Ge2AsTe in P4/mmm
functional: ML-r²SCAN+rVV10
mean atomic volume: 22.4 A^3/atom

C10H11CdNO8 in I-4m2
functional: ML-r²SCAN + SOC
valence-band spin splitting Δv: 0.01 meV

Fr6Li2TeSe3O16 in R3m
functional: ML-r²SCAN
longitudinal sound velocity: 2.81 km/s

ZrMg2Sn2 in I4/mmm
functional: ML-r²SCAN
E-modulus: 56 GPa

NdNp3Zn2As2O16 in P-1
functional: ML-r²SCAN shifted to the HSE06 gap
photovoltaic efficiency limit of a 0.5 μm film from direct optical transitions: 2.2 %

Rh6Ag2Ge in P-62m
functional: ML-r²SCAN
ε″ (interband, 0.5 eV): 134

NiPd3Zn4 in P2/m
functional: ML-r²SCAN
elastic stiffness C44: 75.2 GPa

ZrNiIn4 in I4/mcm
functional: ML-r²SCAN
spectral width of the indefinite-permittivity range: 0.000 eV